Estimates for ideal, clean interfaces

With estimated r2SCAN+rVV10, we obtain for a P63/mmc Ti(10-10)/I4/mmm Gd2BiO2(103) junction a W_sep of 3.11 J m-2.